Machine-learning estimates, not calculations

AuSn4(001)/CsPbF3(100) by ML-r2SCAN+rVV10 (remark: this method failed a lab check: work of separation) -> work of separation 0.39 J/m2
Ba(110) in contact with TaN-terminated ε-TaN-type TaN(11−21) by ML-r2SCAN+rVV10 (remark: this method has passed no lab check, and failed one on pairs that react) -> work of separation 1.98 J/m2
BaMoO3(111)/CaPdF6(01-12) by ML-r2SCAN+rVV10 (remark: this method failed a lab check: work of separation) -> work of separation 4.73 J/m2
Ce(001) in contact with Hf-terminated SrHfO3(101) by ML-r2SCAN+rVV10 (remark: this method failed a lab check: a work of adhesion's change between two substrates) -> work of separation 1.79 J/m2
ZrRu(100)/RbGeI3(100) by ML-r2SCAN+rVV10 (remark: this method failed a lab check: work of separation) -> work of separation 2.36 J/m2
TaNi2(001)/MoN(10-10) by ML-r2SCAN+rVV10 -> work of separation 3.8 J/m2
Fddd TiSi2(111) on R-3 CaPtF6(01-12) by ML-r2SCAN+rVV10 (remark: this method failed a lab check: work of separation) -> work of separation 0.85 J/m2
PtIn2(111)/HfTe2(0001) by ML-r2SCAN+rVV10 -> work of separation 0.56 J/m2
Pnma SrTa2O6(100) on C2/c BiO2(100) by ML-r2SCAN+rVV10 -> work of separation 0.83 J/m2
Ti3AlN(110)/Ba3MgNb2O9(10-12) by ML-r2SCAN+rVV10 (remark: this method failed a lab check: work of separation) -> work of separation 2.51 J/m2
Sn(100) in contact with Ta2O5(110) by ML-r2SCAN+rVV10 (remark: this method failed a lab check: a work of adhesion's change between two substrates) -> work of separation 0.6 J/m2
I4/mcm Ta5Ge3(101) on Pm-3m LaPd3(111) by ML-r2SCAN+rVV10 -> work of separation 2.96 J/m2
Mg(10-10)/YbIn(110) by ML-r2SCAN+rVV10 -> work of separation 1.59 J/m2
SrSi6N8(010)/Rb2S(111) by ML-r2SCAN+rVV10 -> work of separation 0.38 J/m2
hexagonal GaN(11-20)/BiO2(100) by ML-r2SCAN+rVV10 -> work of separation 1.16 J/m2
Cu3Au(100)/FeRh(110) by ML-r2SCAN+rVV10 -> work of separation 3.55 J/m2